Estimated by a model fitted to DFT

Ni (001) deposited on KBr (110) was studied in ML-r2SCAN+rVV10 (remark: this method failed a lab check: a work of adhesion's change between two substrates), where its interface separation energy equals 0.56 J/m2.
Within ML-r2SCAN+rVV10, TiAl (101) (P4/mmm)/NbP (001) (I4_1md) is found to have a work of separation per unit area of 4.02 J/m2.
Fd-3m Ge(110) on P-3m1 HfS2(0001) was studied in ML-r2SCAN+rVV10, where its work of separation per unit area equals 0.28 J/m2.
C2/m Ta2Te3(20-1) on P4/mmm PdHg(101) was studied in ML-r2SCAN+rVV10, where its work of separation per unit area equals 0.79 J/m2.